Within ML-DFT-r2SCAN, KHF2 in I4/mcm is found to have an effective mass of holes of 6.2 m₀.
Within ML-r²SCAN+rVV10, tetragonal Tl2HgSnSe4 in No. 121 is found to have an effective mass of holes of 0.56 m₀.